Machine-learning estimates, not calculations

Within estimated HSE06, Y on Ga's site next to a vacancy of Ga in wurtzite GaN (P63mc) (remark: shallow levels aren't counted) is found to have a trap level E_t − E_v (3-/2-) of 2.21 eV.
Within ML-estimated HSE06, a Ba–Mg defect pair (Ba_{C}–Mg_{C}) in 4H-silicon carbide (remark: shallow levels aren't counted) is found to have a trap level E_t − E_v (2-/-) of 2.24 eV.
Within ML-predicted HSE06, C on O's site next to interstitial Cu in beta-Ga2O3 (C2/m) (remark: shallow levels aren't counted) is found to have a trap level E_t − E_v (-/+) of 3.11 eV.
Within estimated HSE06, a Be–H defect pair (Be_{Hf}–H_{i}) in HfO2 (hafnium oxide) (Pca2_1) (remark: shallow levels aren't counted) is found to have a trap level E_t − E_v (-/+) of 1.19 eV.
Within estimated HSE06, a Re–Li defect pair (Re_{Ce}–Li_{i}) in fluorite ceria (remark: shallow levels aren't counted) is found to have a trap level E_t − E_v (0/+) of 3.02 eV.
An In–Ta defect pair (In_{La}–Ta_{Al}) in rhombohedral perovskite lanthanum aluminate was studied in surrogate HSE06 (remark: shallow levels aren't counted), where its trap level E_t − E_v (0/+) equals 4.78 eV.
A Cu–W defect pair (Cu_{Zr}–W_{Zr}) in HfZrO4 (HZO) (Pc) (chemically ordered alloy) was studied in ML-predicted HSE06 (remark: shallow levels aren't counted), where its trap level E_t − E_v (4-/3-) equals 5.15 eV.
A Zr–Cr defect pair (Zr_{Zn}–Cr_{i}) in zinc-blende ZnS (F-43m) was studied in ML-estimated HSE06 (remark: shallow levels aren't counted), where its trap level E_t − E_v (2+/3+) equals 1.07 eV.
Within estimated HSE06, a Zn–N defect pair (Zn_{Be}–N_{i}) in bromellite (beryllium oxide) (remark: shallow levels aren't counted) is found to have a trap level E_t − E_v (5-/3-) of 9.37 eV.
A Ti–vacancy defect pair (Ti_{In}–V_{In}) in InP (indium phosphide) was studied in ML-predicted HSE06 (remark: shallow levels aren't counted), where its trap level E_t − E_v (0/+) equals 0.24 eV.
An Al–Li defect pair (Al_{B}–Li_{B}) in cubic boron nitride was studied in estimated HSE06 (remark: shallow levels aren't counted), where its trap level E_t − E_v (-/0) equals 1.28 eV.
Ge on Al's site next to interstitial K in wurtzite AlN (P63mc) was studied in ML-HSE06 (remark: shallow levels aren't counted), where its trap level E_t − E_v (2-/-) equals 5.5 eV.